Values estimated by a neural network for materials that may not exist

At the ML-r²SCAN with HSE06 band edges level, a RhIn contact on GaAs(110) (remark: this method failed a lab check) shows a φBn of 0.71 eV.
According to ML-r²SCAN with HSE06 band edges, a TaPt3 contact on GaN(0001) (remark: this method failed a lab check) has a φBn of 0.86 eV.